Machine-learning estimates, not calculations

Within ML-r²SCAN+rVV10, a film of La2O3(0001) (P-3m1) on RbAgO(110) (I4/mmm) is found to have a work of separation per unit area of 0.44 J/m^2. a film of PdGa(100) (P213) on CaO(100) (Fm-3m) was studied in ML-r²SCAN+rVV10 (remark: this method failed a lab check: work of separation), where its work of separation per unit area equals 1.18 J/m^2. Within ML-r²SCAN+rVV10, a film of CuAu3(111) (Pm-3m) on TiAl3(112) (I4/mmm) is found to have a work of separation per unit area of 3.11 J/m^2. Within ML-r²SCAN+rVV10, a film of Co(10-10) (P63/mmc) on MgAu(110) (Pm-3m) is found to have a work of separation per unit area of 2.71 J/m^2. Within ML-r²SCAN+rVV10, a film of HfH2(112) (I4/mmm) on Zr3AlN(021) (Cmcm) is found to have a work of separation per unit area of 2.67 J/m^2. Within ML-r²SCAN+rVV10, a film of Li(110) (Im-3m) on AlSb(110) (F-43m) (remark: this method failed a lab check: work of separation) is found to have a work of separation per unit area of 1.33 J/m^2. Within ML-r²SCAN+rVV10, a film of La(100) (Fm-3m) on LaRu2(100) (Fd-3m) is found to have a work of separation per unit area of 2.99 J/m^2. a film of FePt(001) (P4/mmm) on ZrIr3(100) (Pm-3m) was studied in ML-r²SCAN+rVV10, where its work of separation per unit area equals 6.83 J/m^2.